Estimates, from a fitted model

For each compound: ML-estimated Debye temperature [kelvins]; ML-estimated bulk modulus [GPa]
TiCdSb$_{2}$N$_{2}$, 253 74
Si$_{2}$Ru (space group Fddd), 598 200
Nb$_{0.51}$Mo$_{0.49}$C$_{2}$, 798 300
Mg$_{3}$Si$_{3}$C$_{2}$N$_{8}$, 680 120
Dy(AlZn)2, 374 79
Sr0.75Eu0.25, 130 12
YPb$_{3}$Ni, 170 65
Li$_{2}$BrF$_{6}$, 294 25
VCoBi$_{3}$, 136 56
Zr$_{5}$In$_{4}$, 278 100
TaAlCo$_{0.2}$Ni$_{1.8}$, 311 190
Ba$_{0.85}$Ir$_{4}$Sb$_{2.4}$As$_{9.6}$, 291 130
LiH$_{2}$ClO$_{5}$, 370 26
HfNbCr, 278 160
SrMg(SnO$_{3}$)$_{2}$ (space group C2/c), 488 150
K$_{4}$CoF$_{6}$, 327 38